crystal & symmetry & case & method & remark & result \\
\hline
cubic YH2 (110)/palmierite-type Ba3V2O8 (01-15) contact & - & - & ML-r2SCAN+rVV10 with HSE06 band edges & this method failed a lab check & φBn 0.46 eV \\
Pd2NiZn2 & P63/mmc & - & ML-r²SCAN & - & E_form -0.34 eV/atom \\
ScOCl(111) surface & P21/c & from the bulk band edges & ML-HSE & - & IP 8.43 eV \\
HfGe2As(130) surface & P42/n & - & ML-r²SCAN & - & work function 4.48 eV \\
Ac10Y2In3Pb9 & Immm & - & ML-r²SCAN & - & Drude plasma frequency 1.74 eV \\
RbNaLiAgTe2F12 & P21 & - & ML-r²SCAN & - & electron effective mass m* 2.9 mₑ \\
Co6PdCuB4 & Pm & - & ML-r²SCAN & - & E_form -0.13 eV/atom \\
Pt (001)/Si-terminated Mo5Si3 (110) & - & - & ML-r2SCAN+rVV10 & this method failed a lab check & ideal work of separation 4.55 J/m^2 \\
Sr2GeO3 & P63 & - & ML-r²SCAN & - & electron effective mass m* 1.18 mₑ \\
interface of Ge0.875Si0.125 with Ge0.09375Si0.90625, coherently strained to (001)-oriented Ge & - & - & ML-HSE06 with spin–orbit coupling & this method failed a lab check & conduction band offset Ec(Si0.90625Ge0.09375) − Ec(Si0.125Ge0.875) -0.73 eV \\
V2H on ZnO(000-1) & - & - & ML-r2SCAN with HSE06 band edges & this method failed a lab check & φBn 0.15 eV \\
AlZn4Ge & F-43m & - & ML-r²SCAN & - & E_form 0.20 eV/atom \\
RbTl3Ir2Br2Cl10 & P4mm & - & ML-r2SCAN+rVV10 & - & estimated electronic band gap 0.45 eV \\
Ba3AlHO4 & I4/mcm & - & ML-r²SCAN & - & electronic dielectric constant 3.74 \\
interface of In0.9375Al0.0625As0.125P0.875 with Al0.875Ga0.125As0.375Sb0.625, coherently strained to (001)-oriented InP & - & - & ML-HSE06 with spin–orbit coupling & this method failed a lab check & conduction band offset Ec(Al0.875Ga0.125As0.375Sb0.625) − Ec(In0.9375Al0.0625As0.125P0.875) 0.63 eV \\
SrLaHf2Cu3O9 & P-1 & - & ML-HSE & - & estimated electronic band gap 1.80 eV \\